Machine-learning estimates, not calculations

Crystal	Method	Remark	Ideal work of separation [J/m^2]
Ba (110) on a Ni<sub>2</sub>B (112) (CuAl2 structure) substrate	surrogate r²SCAN+rVV10	this method has passed no lab check, and failed one on pairs that react	2.51
HfRu (100) [Pm-3m]/TiRu (111) [Pm-3m] interface	surrogate r²SCAN+rVV10	-	4.86
Al<sub>2</sub>O<sub>3</sub> (11-23) [R-3c]/RbHoO<sub>2</sub> (10-14) [R-3m] interface	surrogate r²SCAN+rVV10	-	1.88
SnSe (100) [Pnma]/KN<sub>3</sub> (100) [I4/mcm] interface	surrogate r²SCAN+rVV10	-	0.25
Cu (111) [Fm-3m]/Ba<sub>2</sub>NF (10-14) [R-3m] interface	surrogate r²SCAN+rVV10	this method failed a lab check: work of separation	1.15
Nb (110) on a SiO<sub>2</sub> (001) (α-cristobalite structure) substrate	surrogate r²SCAN+rVV10	this method failed a lab check: a work of adhesion's change between two substrates	2.85
ZrTe<sub>2</sub> (0001) [P-3m1]/La<sub>2</sub>O<sub>3</sub> (01-11) [P-3m1] interface	surrogate r²SCAN+rVV10	this method failed a lab check: work of separation	0.48
I4/mcm W2B(001) on Pm-3m PaIr3(100)	surrogate r²SCAN+rVV10	-	6.82
Immm Na2PtO2(001) on P21/c Sr2B2O5(001)	surrogate r²SCAN+rVV10	-	0.84
Pnma Ir3Si4(100) on C2/m Al2O3(100)	surrogate r²SCAN+rVV10	this method failed a lab check: work of separation	0.51
Fd-3m YNi2(100) on Fm-3m Pb(110)	surrogate r²SCAN+rVV10	-	2.14
W (100) [Pm-3n]/BiVO<sub>4</sub> (010) [Pbcn] interface	surrogate r²SCAN+rVV10	this method failed a lab check: work of separation	2.64